Estimates for ideal, clean interfaces

[surrogate r2SCAN+rVV10] orthorhombic Na2PtO2(010) grown on cubic InSb(100): work of separation (WoS) = 0.79 J m⁻²
[surrogate r2SCAN+rVV10] P-3m1 Ta2C(0001) on Fm-3m SrCl2(111) (remark: this method failed a lab check: work of separation): work of separation (WoS) = 0.66 J m⁻²
[surrogate r2SCAN+rVV10] rhombohedral As(0001) grown on rock-salt NaI(100) (remark: this method failed a lab check: work of separation): work of separation (WoS) = 0.23 J m⁻²
[surrogate r2SCAN+rVV10] P-3m1 NiTe2(0001) on P42/mnm TaO2(101): work of separation (WoS) = 0.92 J m⁻²
[surrogate r2SCAN+rVV10] hexagonal Hf(10-11) grown on hexagonal Cd(10-11): work of separation (WoS) = 2.97 J m⁻²
[surrogate r2SCAN+rVV10] hexagonal NbN(10-11) grown on monoclinic ZrTe3(10-1): work of separation (WoS) = 2.46 J m⁻²
[surrogate r2SCAN+rVV10] V(110) in contact with Sr-ended cubic perovskite-structured SrMoO3(001) (remark: this method has passed no lab check, and failed one on pairs that react): interfacial cleavage energy = 1.79 J m⁻²
[surrogate r2SCAN+rVV10] orthorhombic BaZnOS(011) grown on trigonal La2O3(01-11): work of separation (WoS) = 0.86 J m⁻²